Properties predicted by machine learning (not simulated directly).

1L α-In2Se3 (octahedral In down) contacted by VSe2
functional: ML-r2SCAN+rVV10 with HSE06 band edges
remark: this method failed a lab check
electron barrier: -0.03 eV